Values estimated by a neural network for materials that may not exist (not calculations)

Within ML-r2SCAN+U+rVV10, Co2GaF7 (P42/mbc) is found to have a bulk modulus B of 106 GPa.